Estimates, from a fitted model

Q: What is the ML-estimated electrical resistivity of Pr₀.₉₉Nd₀.₀₁?
A: 50 μΩ cm.